| Crystal | Symmetry | Functional | Remark | Result |
|---|---|---|---|---|
| glassy CoTaTiB (atomic ratio Co:Ta:Ti:B = 48:31:13:8) | - | ML-r²SCAN | a learned potential made the glass | density (d) 11.52 g/cm³ |
| YKOSe | P4/nmm, No. 129 | ML-r²SCAN | - | optical dielectric constant 4.22 |